ML-HSE06 hybrid DFT predicts that a H interstitial (H_i) in Ca2BiVO6 (space group Cmc21, orthorhombic) (remark: further charges may be stable) has a transition level above valence band (+1/0) of 2.73 eV.

ML-r²SCAN+rVV10 with HSE06 band edges predicts that Mg on the In site (Mg_In) in ordered In0.2Al0.8Sb (space group Imm2, orthorhombic) (remark: further charges may be stable) has a transition level above valence band (0/-1) of 0.02 eV.

ML-r2SCAN meta-GGA predicts that SrGa2Se4 (space group I422, tetragonal) has a shear modulus of 21.2 GPa.

ML-r2SCAN meta-GGA gives LiFe2AlSi2 (space group P4mm, tetragonal) a shear modulus of 60 GPa.

ML-r2SCAN meta-GGA predicts that Ca4Zr4O11 (space group Pm, monoclinic) (300 K) has an isotopically pure lattice thermal conductivity of 3.03 W/(m K).

an ML model of a dielectric-dependent hybrid with spin–orbit coupling predicts that the AgNbO3–PbGe0.5Zr0.5O3 heterointerface, strained to BaTiO3 (001) (remark: this method failed a lab check) has an electron barrier from the first layer into the second of 0.96 eV.

ML-r²SCAN on a learned potential's paths predicts that B migration by the interstitial mechanism in Ir3InB (space group R-3m) (path: the easiest) has a migration barrier of 1.40 eV.

ML-r2SCAN meta-GGA predicts that non-crystalline Hf0.96W0.04O2.04 (remark: a learned potential made the glass) has a static dielectric constant of 18.8.

ML-r2SCAN meta-GGA gives a Ca5YMg6(110) slab (space group Immm, orthorhombic) a work function of 3.03 eV.

ML-r2SCAN meta-GGA gives Nd6HgTe8 (space group Fm-3m, cubic) a phonon-limited resistivity at 300 K of 62 μΩ cm.

ML-r2SCAN meta-GGA gives a solid solution of lithium in molybdenum at a temperature of 450 K a free energy of segregation to grain boundaries of -0.59 eV.

ML-r2SCAN meta-GGA gives amorphous Si90Al10 oxynitride with 22% N (remark: a learned potential made the glass) a formation energy of -2.43 eV/atom.

ML-r2SCAN meta-GGA gives Y3Sc3Rh2Cu (space group P3m1, trigonal) a predicted band gap of 0.00 eV.

ML-r²SCAN+U predicts that NaBa4Pu3O12 (space group C2/m) has a hole mass of 10.3 m_e.

ML-r2SCAN meta-GGA predicts that a neutral missing S atom (V_S) in Cu3AlGeS5 (space group P1, triclinic) (S-rich) has a formation energy of 2.20 eV.

ML-r²SCAN+rVV10 with HSE06 band edges gives face-centered cubic Pd (100) on a tetragonal BaTe2 (112) substrate, lattice match 2 (remark: this method failed a lab check) an electron barrier of 0.81 eV.